Values estimated by a neural network (not simulated directly):

Crystal  Space group  Functional  Formation energy [eV atom⁻¹]
Ba2SeF2  I4/mmm  ML-rev-vdW-DF2  -3.3
RhNi6Zn  P4/mmm  ML-r2SCAN meta-GGA  0.0